Machine-learning estimates, not calculations

ML-predicted r2SCAN+rVV10 run on Pmc21 InGaN2(010) [wurtzite (10-10)] with a P63mc ZnO(11-20) overlayer finished: work of separation = 1.66 J m⁻²
ML-predicted r2SCAN+rVV10 run on Pm-3m CsPbCl3(100) with an I-43d Y2C3(100) overlayer (remark: this method failed a lab check: work of separation) finished: work of separation = 1.39 J m⁻²
ML-predicted r2SCAN+rVV10 run on Fm-3m Pd(110) on Pnma PtGe(001) finished: work of separation = 3.8 J m⁻²
ML-predicted r2SCAN+rVV10 run on Im-3m V(100) on Im-3m Fe(110) finished: work of separation = 4.77 J m⁻²
ML-predicted r2SCAN+rVV10 run on Fm-3m Th(100) with an Ibam Ti6Ge5(010) overlayer finished: work of separation = 2.64 J m⁻²
ML-predicted r2SCAN+rVV10 run on F-43m HfPdSn(100) with a P42/mnm ZnF2(110) overlayer finished: work of separation = 1.33 J m⁻²
ML-predicted r2SCAN+rVV10 run on P4/mmm FePt(001) on Fm-3m Fe3Al(100) finished: work of separation = 5.25 J m⁻²
ML-predicted r2SCAN+rVV10 run on Pmmn TaNi3(001) with an I4/mcm Fe2B(101) overlayer finished: work of separation = 4.3 J m⁻²